# Surrogate-model predictions for possibly hypothetical materials (not first-principles results)

With ML-DFT-r2SCAN, we obtain for a dilute Cu solute in Ta (Im-3m) a heat of solution from its element of 0.69 eV. With ML-DFT-r2SCAN, we obtain for Si₄Ag₅As₄P₃ (I4̄2d, tetragonal) a shear modulus of 33.0 GPa. Calculations on Cu₃GaAlMg (Cmmm, orthorhombic) with ML-DFT-r2SCAN yield a plasma frequency of 6.69 eV. Calculations on a neutral In vacancy in CuInHfSe4 (Imma) (In-rich) with ML-r2SCAN+rVV10 yield a defect formation energy of 3.11 eV. With ML-HSE06+SOC, we obtain for the interface of Ge₀.₄₆₈₇₅Si₀.₅₃₁₂₅ with Sn₀.₀₉₃₇₅Ge₀.₉₀₆₂₅ (substrate: GaAs(001)) (remark: this method failed a lab check) a hole barrier from the first layer into the second of -0.58 eV. Calculations on La2Ti2SiO9 (C2/m) with ML-DFT-r2SCAN yield a static permittivity of 32.9. With ML-DFT-r2SCAN, we obtain for Zn8TeSe2S5 (P-4) a mean electron mass of 0.177 m_e. Calculations on the (310) surface plane of Sn₄O (Pm3̄m, cubic) with ML-DFT-r2SCAN yield a surface energy of 0.30 J/m2.